Inset: RbSb9O14; ML-estimated thermal conductivity = 2.37 W/(m K).